Rough figures, taken from calculations and perturbed at random

At the approximate HSE level, the Si–Zn complex (Si$_{\mathrm{Sb}}$–Zn$_{\mathrm{Ga}}$) in zinc-blende GaSb shows a binding energy (positive if they attract) (Si_Sb(-1) + Zn_Ga(-1) → Si_Sb–Zn_Ga(-2)) of -0.23 eV.

According to approximate HSE, the B–P complex (B$_{\mathrm{C}}$–P$_{\mathrm{Si}}$) in 4H-SiC [No. 186] has a binding energy (positive if they attract) (Fermi level at mid-gap) of 1.36 eV.

At the approximate HSE level, In diffusing interstitially in diamond-cubic Ge [No. 227] (+1 charge state) shows a migration barrier (in all three dimensions) of 1.31 eV.

According to approximate r²SCAN, Pt migration by the interstitial mechanism in GeO2 [P3121] (α-quartz, charge 0) has a migration barrier (along [0 0 1]) of 0.6 eV.

At the approximate HSE level, the La–N complex (La$_{\mathrm{Zr}}$–N$_{\mathrm{O}}$) in ZrSiO$_4$ [No. 141] (remark: La_Zr–N_O(+4) may not be converged; La_Zr–N_O(+3) may not be converged; the host may rearrange around La_Zr–N_O(+3); the host may rearrange around La_Zr–N_O(+4)) shows a transition level above valence band (+4/+3) of 0.54 eV.

At the approximate r²SCAN level, O diffusing interstitially in bulk 2H-MoS$_2$ [No. 194] (neutral) shows a migration barrier (within the (0 0 1) plane) of 1.64 eV.

According to approximate r²SCAN, Cl migration by the interstitial mechanism in TiO2 [I41/amd] (anatase, charge +1) has a migration barrier (within the (0 0 1) plane) of 1.2 eV.

According to approximate HSE, the Sn–Zr complex (Sn$_{\mathrm{In}}$–Zr$_{\mathrm{In}}$) in cubic In$_2$O$_3$ has a binding energy (positive if they attract) (between neutral defects) of -0.1 eV.